Q: What does an ML model of a dielectric-dependent hybrid with spin–orbit coupling give for the junction between Sr₀.₅Pb₀.₅ZrO₃ and bismuth indate, strained to PrScO₃ (001) (remark: this method failed a lab check)?
A: The VBO (Sr₀.₅Pb₀.₅ZrO₃ − BiInO₃) is 0.09 eV.

Q: What does an ML model of a dielectric-dependent hybrid with spin–orbit coupling give for the junction between sodium tantalate and barium titanate, strained to SrTiO₃ (001) (remark: this method failed a lab check)?
A: The VBO (NaTaO₃ − BaTiO₃) is -0.68 eV.

Task: estimate the ML model of a dielectric-dependent hybrid with spin–orbit coupling result for the junction between β-AlIn₀.₅Ga₀.₅O₃ and β-Al₀.₇₅Ga₁.₂₅O₃, strained to β-Al₀.₂₅Ga₁.₇₅O₃ (2̄01) (remark: this method failed a lab check).
Answer: VBO (β-AlIn₀.₅Ga₀.₅O₃ − β-Al₀.₇₅Ga₁.₂₅O₃) 0.38 eV

Task: estimate the ML model of a dielectric-dependent hybrid with spin–orbit coupling result for Sr0.5Pb0.5HfO3/BaSn0.25Ti0.75O3 on Y0.5Bi0.5Al0.5Lu0.5O3(001) (remark: this method failed a lab check).
Answer: VBO (Sr₀.₅Pb₀.₅HfO₃ − BaSn₀.₂₅Ti₀.₇₅O₃) 0.98 eV

Q: What does an ML model of a dielectric-dependent hybrid with spin–orbit coupling give for the junction between Ca₀.₅Pb₀.₅Hf₀.₅Ti₀.₅O₃ and strontium stannate, strained to SrSnO₃ (001) (remark: this method failed a lab check)?
A: The VBO (Ca₀.₅Pb₀.₅Hf₀.₅Ti₀.₅O₃ − SrSnO₃) is 1.79 eV.

Task: estimate the ML model of a dielectric-dependent hybrid with spin–orbit coupling result for the junction between La₀.₅Bi₀.₅InO₃ and lead zirconate, strained to LaAl₀.₇₅Sc₀.₂₅O₃ (001) (remark: this method failed a lab check).
Answer: VBO (La₀.₅Bi₀.₅InO₃ − PbZrO₃) -0.10 eV

Q: What does an ML model of a dielectric-dependent hybrid with spin–orbit coupling give for the junction between β-In₀.₅Ga₁.₅O₃ and β-Al₀.₂₅In₀.₅Ga₁.₂₅O₃, strained to β-Al₀.₂₅Ga₁.₇₅O₃ (001) (remark: this method failed a lab check)?
A: The VBO (β-In₀.₅Ga₁.₅O₃ − β-Al₀.₂₅In₀.₅Ga₁.₂₅O₃) is -0.07 eV.

Task: estimate the ML model of a dielectric-dependent hybrid with spin–orbit coupling result for the junction between potassium metaantimonate and barium titanate, strained to GdScO₃ (001) (remark: this method failed a lab check).
Answer: VBO (KSbO₃ − BaTiO₃) -0.67 eV

Q: What does an ML model of a dielectric-dependent hybrid with spin–orbit coupling give for K0.5Na0.5NbO3/LaScO3 on PbTiO3(001) (remark: this method failed a lab check)?
A: The VBO (K₀.₅Na₀.₅NbO₃ − LaScO₃) is -0.05 eV.

Q: What does an ML model of a dielectric-dependent hybrid with spin–orbit coupling give for β-Al0.25Ga1.75O3/β-Al0.75In0.5Ga0.75O3 on β-Al0.5Ga1.5O3(010) (remark: this method failed a lab check)?
A: The VBO (β-Al₀.₂₅Ga₁.₇₅O₃ − β-Al₀.₇₅In₀.₅Ga₀.₇₅O₃) is -0.06 eV.

Q: What does an ML model of a dielectric-dependent hybrid with spin–orbit coupling give for the junction between Y₀.₅Bi₀.₅ScO₃ and lead zirconate, strained to Sr₀.₅Pb₀.₅Sn₀.₅Ti₀.₅O₃ (001) (remark: this method failed a lab check)?
A: The VBO (Y₀.₅Bi₀.₅ScO₃ − PbZrO₃) is 0.01 eV.

Task: estimate the ML model of a dielectric-dependent hybrid with spin–orbit coupling result for the junction between potassium tantalate and sodium antimonate, strained to SrTiO₃ (001) (remark: this method failed a lab check).
Answer: VBO (KTaO₃ − NaSbO₃) 0.53 eV